Surrogate-model predictions for materials that may not exist.

According to ML-DFT (r2SCAN), a-HfO2 with a ZrAg metal gate (remark: a learned potential made the glass; this method failed a lab check) has an EWF of 3.59 eV.